Crystal, Method, Remark, Energy of formation [eV atom⁻¹]
melt-quenched amorphous Al0.64Zr0.19Si0.13Hf0.04O1.68, ML-r2SCAN+rVV10, a learned potential made the glass, -3.3
amorphous In77Hf17Sn6 oxide, ML-r2SCAN+rVV10, a learned potential made the glass, -2.2
melt-quenched amorphous Ge0.16Sb0.06Te0.71Se0.07, ML-r2SCAN+rVV10, a learned potential made the glass, 0.1
amorphous Si85La15 oxynitride with 81% N, ML-r2SCAN+rVV10, a learned potential made the glass, -1.5
a-Fe0.55Zr0.22B0.23, ML-r²SCAN, a learned potential made the glass, -0.1
a-Fe0.69Co0.08B0.23, ML-r²SCAN, a learned potential made the glass, 0.0
melt-quenched amorphous Te0.55P0.23Sn0.22O2.115, ML-r2SCAN+rVV10, a learned potential made the glass, -1.6
amorphous W72Te12Bi11La5 oxide, ML-r2SCAN+rVV10, a learned potential made the glass, -2.2
"melt-quenched amorphous zirconium boron oxynitride (B/(Zr+B) = 0.17, N/(N+O) = 0.57)", ML-r2SCAN+rVV10, a learned potential made the glass, -2.3
amorphous Si83La17 oxynitride with 64% N, ML-r2SCAN+rVV10, a learned potential made the glass, -1.9
melt-quenched amorphous Zr0.08B0.63N0.29, ML-r²SCAN, a learned potential made the glass, -0.6
melt-quenched amorphous Zn0.45Al0.43W0.12O1.455, ML-r2SCAN+rVV10, a learned potential made the glass, -2.4
melt-quenched amorphous B0.57La0.36Al0.07O1.5, ML-r2SCAN+rVV10, a learned potential made the glass, -3.1
amorphous Ta44Al35Hf21 oxide, ML-r2SCAN+rVV10, a learned potential made the glass, -3.2
"melt-quenched amorphous lanthanum calcium oxynitride (Ca/(La+Ca) = 0.19, N/(N+O) = 0.05)", ML-r2SCAN+rVV10, a learned potential made the glass, -3.4
amorphous La89Si9Al2 oxide, ML-r2SCAN+rVV10, a learned potential made the glass, -3.6
amorphous B62Ba33Ga5 oxide, ML-r2SCAN+rVV10, a learned potential made the glass, -2.8
amorphous In35Mg27Ga22Zn16 oxide, ML-r2SCAN+rVV10, a learned potential made the glass, -2.1
amorphous Ta82La18 oxide, ML-r2SCAN+rVV10, a learned potential made the glass, -3.2
melt-quenched amorphous Y0.43Zr0.39B0.18O1.695, ML-r2SCAN+rVV10, a learned potential made the glass, -3.6
melt-quenched amorphous Hf0.61Zr0.24Ti0.08Al0.07O1.965, ML-r2SCAN+rVV10, a learned potential made the glass, -3.7
melt-quenched amorphous Ge0.08As0.05P0.06Se0.81, ML-r2SCAN+rVV10, a learned potential made the glass, 0.0
amorphous Ta25Te32Se29S14, ML-r2SCAN+rVV10, a learned potential made the glass, -0.5
amorphous Si12Se56S16Ti16, ML-r2SCAN+rVV10, a learned potential made the glass, -0.6
amorphous Si97Ba3 oxide, ML-r2SCAN+rVV10, a learned potential made the glass, -3.0
melt-quenched amorphous Ga0.66Sn0.34O1.67, ML-r2SCAN+rVV10, a learned potential made the glass, -1.9
melt-quenched amorphous Zr0.7P0.06N0.24, ML-r²SCAN, a learned potential made the glass, -0.9
a-Co0.78Zr0.06Si0.16, ML-r²SCAN, a learned potential made the glass, -0.1
melt-quenched amorphous In0.3Y0.15Sb0.16Se0.39, ML-r2SCAN+rVV10, a learned potential made the glass, -0.7
melt-quenched amorphous Ti0.65Si0.2Hf0.15O2, ML-r2SCAN+rVV10, a learned potential made the glass, -3.3
amorphous Si81Al15B4 oxynitride with 65% N, ML-r2SCAN+rVV10, a learned potential made the glass, -1.7
amorphous W44Zr41Al15 oxide, ML-r2SCAN+rVV10, a learned potential made the glass, -2.9